The numbers that follow are not calculations or measurements: all are machine-learned estimates of what the specified method would give. Some random noise has been added.

Surrogate r2SCAN predicts the relaxed work of adhesion for Pt(111) deposited over 4.8e14 Cl atoms per square centimetre on La-ended La2SiO5(010) (X1 oxyorthosilicate structure) (remark: not checked against measurements) to be about 0.4 J/m2.
At the surrogate r2SCAN+rVV10 level, the relaxed work of separation (impurity left on the energetically preferred surface) for an overlayer of Cu(001) on C-ended tungsten carbide-type WC(0001) with 12.7 Si atoms per square nanometre at the buried interface (remark: this method has passed no lab check, and failed one on pairs that react) is 2.9 J/m².
Based on surrogate HSE06, the binding energy (energy released when two neutral defects form a neutral pair) for a defect pair in SiGe, ordered as zinc blende (the real alloy is random) with one As atom in place of a host Si atom next to H substituting for Si is estimated at about 1.52 eV.
With the surrogate HSE06 functional, the neutral-pair binding energy for a pair of adjacent defects in Y2O3 (Ia-3) comprising the Cd_Y substitutional defect and interstitial Co works out to about 4.6 eV.
[surrogate HSE06] The neutral-interstitial binding energy for a monovacancy with one Bi substituted in its first shell in germanium with interstitial H attached is 1.8 eV.
Within surrogate r2SCAN+rVV10, the relaxed adhesion energy (work per area to split the interface, minimized over which surface keeps the impurity) for the Cd(0001)-on-ZrO2(111) (baddeleyite structure) interface carrying a sheet density of 9.4e14 O atoms per cm² (remark: this method failed a lab check: a work of adhesion's change between two substrates) comes to 1.01 J/m2.
The defect-pair binding energy that surrogate HSE06 assigns to θ-Al2O3 containing substitutional Cl on the O site and Si at a site normally held by Al as nearest neighbours (remark: all defects neutral) is 0.0 eV.
Entry for an extra Pd atom between lattice sites at the boundary between Si(110) and a film of HfZn2 (relaxed from COD 7221109) (remark: an idealized interface): surrogate r2SCAN segregation energy (negative when the best interface site is more stable than a site inside the semiconductor) = -2.33 eV.
As for a complex of an extra F atom between lattice sites and an interstitial Ti atom at nearest-neighbour separation in CaF2 (Fm-3m), the neutral-state binding energy with surrogate HSE06 comes out at about 6.69 eV.
Applied to a layer of Cu(111) on a substrate of LiNbO3(11-20) (lithium niobate structure) with 3.7 O atoms per square nanometre sandwiched between them (remark: this method failed a lab check: a work of adhesion's change between two substrates), surrogate r2SCAN+rVV10 gives the work of separation (relaxed separated slabs minus the joined interface, per unit area, with the impurity on its preferred side) as about 1.69 J/m².
Evaluating the neutral-pair binding energy for wurtzite GaN with Al on the Ga sublattice sitting right next to one Ni atom in an interstitial position with surrogate HSE06 gives 1.06 eV.
Here the trapping energy (energy released when the neutral cluster binds one more neutral interstitial) for a dopant-vacancy complex of composition Sn3V in silicon after capturing one F atom in an interstitial position is given by surrogate HSE06 as 2.5 eV.
For the Zn2SeV complex in silicon, the overall cluster binding energy (all species neutral, positive when more stable than the fully separated parts) at the surrogate HSE06 level of theory is about 6.52 eV.
If you need the relaxed work of separation (cost per unit area of detaching the film, with the impurity on the more favourable face) for the Pd(001)-on-cubic perovskite-type SrMoO3(110) interface carrying Mn at a coverage of 0.92 ML (remark: this method has passed no lab check, and failed one on pairs that react), surrogate r2SCAN+rVV10 gives 2.9 J/m².
The predicted total complex binding energy (summed formation energies of the neutral constituents minus that of the neutral cluster) for a vacant site bordered by one Si and one Se in substitutional positions in germanium, using surrogate HSE06, is 2.1 eV.
With surrogate r2SCAN, the segregation energy per atom (most stable interface position minus a position inside the semiconductor) for an interstitial Na atom sitting between the Re film and the Si(110) surface (remark: an idealized interface) is -2.0 eV.
Surrogate HSE06 predicts the binding energy (separated minus paired, all defects neutral) for a defect pair in GaAs (F-43m) with an extra Co atom between lattice sites next to vanadium on the Ga sublattice to be about 1.5 eV.
Next is the Bi-on-Ge substitution at the LaGe/Ge(110) interface (remark: an idealized interface), where surrogate r2SCAN puts the interface segregation energy (lowest-energy interface site minus semiconductor bulk site) at -1.4 eV.
